At the ML-rev-vdW-DF2 level, BaNaP (P63/mmc) shows an estimated energy gap of 0.97 eV.

According to ML-r2SCAN, LiNaO (I4/mmm) has a modulus of rigidity of 38.1 GPa.